Calculated results with some random noise added

Q: What does approximate HSE06 give for O on As's site next to a vacancy of Ga in zinc-blende GaAs (F-43m) (remark: v_Ga can rearrange into a lower defect)?
A: The binding energy E$_{b}$ (energy cost of separating the pair) for $\mathrm{O_{As}}^{•}$ + $\mathrm{V_{Ga}}$′′ → ($\mathrm{O_{As}}$-$\mathrm{V_{Ga}}$)′ is 2.01 eV.

Task: estimate the approximate HSE06 result for H migration by the interstitial mechanism in ZnTe (F-43m) (zinc-blende, charge -1).
Answer: ΔE$_{m}$ for 3D migration 0.54 eV

Q: What does approximate HSE06 give for a substitutional Zn impurity at the Al site adjacent to a substitutional Zn impurity at the Al site (ZnAl–ZnAl) in AlN (aluminum nitride)?
A: The (+1/0) level relative to the valence band maximum is -0.12 eV.

Task: estimate the approximate HSE06 result for a substitutional Sr impurity at the Zr site adjacent to a substitutional Nb impurity at the Zr site (SrZr–NbZr) in monoclinic ZrO$_{2}$.
Answer: (−2/−3) level relative to the valence band maximum 5.36 eV